Machine-learning estimates, not calculations

## monoclinic HfO₂, Va_Hf-Naᵢ pair
ML-HSE06 results
E_bind (positive = bound) for neutral pair from neutral constituents: 5.92 eV

## wurtzite AlN, B_Al-Cᵢ pair
surrogate HSE06 results
E_bind (positive = bound) for (B_Al–Cᵢ)²⁻ from B_Al⁰ + Cᵢ²⁻: 1.47 eV

## α-GaN, Cuᵢ-Niᵢ pair
ML-HSE06 results
E_bind (positive = bound) for neutral pair from neutral constituents: 0.43 eV

## rutile GeO2 (space group P42/mnm), B on Ge's site next to F on O's site
estimated HSE06 results
remark: shallow levels aren't counted
E_CBM - E(+/0): 3.58 eV

## zinc-blende InP (space group F-43m), Ta on In's site next to a vacancy of P
ML-estimated HSE06 results
remark: shallow levels aren't counted
E(3+/2+) - E_VBM: 0.3 eV

## 2H-MoS2 (space group P63/mmc), Ga on Mo's site next to La on Mo's site
estimated HSE06 results
E_bind (positive = bound) for (Ga_Mo–La_Mo)³⁻ from Ga_Mo²⁻ + La_Mo⁻: -0.11 eV

## SiC (space group P6₃mc, hexagonal), nitrogen–vacancy pair moving on the carbon sublattice, 4H, 2- charge state
ML-HSE06 results
migration barrier: 3.73 eV

## HfZrO4 (space group Pc), Li on Zr's site next to W on Zr's site, an ordered alloy
ML-HSE06 results
E_bind (positive = bound) for (Li_Zr–W_Zr)²⁻ from Li_Zr³⁻ + W_Zr⁺: 0.73 eV

## β-Si₃N₄ (space group P6₃/m, hexagonal), As_Si-Va_N pair
surrogate HSE06 results
remark: shallow levels aren't counted
E(0/2−) - E_VBM: 3.99 eV

## diamond cubic Si (space group Fd-3m), interstitial Co next to interstitial Co
ML-estimated HSE06 results
E_bind (positive = bound) for (Coᵢ–Coᵢ)²⁺ from Coᵢ⁺ + Coᵢ⁺: -0.26 eV

## C (space group Fd3̄m, cubic), diffusion of interstitial gallium, diamond-cubic, 1- charge state
ML-estimated r2SCAN results
migration barrier: 4.39 eV

## α-quartz SiO₂, Cuᵢ-Oᵢ pair
ML-predicted HSE06 results
E_bind (positive = bound) for neutral pair from neutral constituents: 4.77 eV

## alpha-SnO, Ga_Sn-Li_Sn pair
ML-predicted HSE06 results
E_bind (positive = bound) for EF at the VBM: 0.33 eV

## monoclinic ZrO₂ (space group P2₁/c, monoclinic), Ge_Zr-Crᵢ pair
ML-HSE06 results
remark: shallow levels aren't counted
E(3+/2+) - E_VBM: 1.89 eV

## zircon-type HfSiO₄, Lu_Si-Va_O pair
ML-predicted HSE06 results
remark: shallow levels aren't counted
E(2−/3−) - E_VBM: 6.8 eV

## α-Al₂O₃ (space group R3̄c, rhombohedral), Ge_Al-Na_Al pair
surrogate HSE06 results
E_bind (positive = bound) for neutral pair from neutral constituents: 5.57 eV

## cubic Y₂O₃, Ge_Y-K_Y pair
ML-estimated HSE06 results
remark: shallow levels aren't counted
E(+/−) - E_VBM: 1.21 eV

## zinc-blende GaSb (space group F-43m), C on Ga's site next to Te on Sb's site
estimated HSE06 results
E_bind (positive = bound) for (C_Ga–Te_Sb)²⁺ from C_Ga⁺ + Te_Sb⁺: -0.29 eV

## wurtzite ZnO (space group P6₃mc, hexagonal), O_Zn-Va_O pair
ML-estimated HSE06 results
E_bind (positive = bound) for (O_Zn–Va_O)⁻ from O_Zn⁻ + Va_O⁰: 2.28 eV

## CaF₂ (space group Fm3̄m, cubic), Si_F-Mnᵢ pair
surrogate HSE06 results
remark: shallow levels aren't counted
E(−/2−) - E_VBM: 7.81 eV

## ZrSiO₄ (space group I4₁/amd, tetragonal), Nb_Zr-Nᵢ pair
ML-HSE06 results
remark: shallow levels aren't counted
E(0/−) - E_VBM: 4.19 eV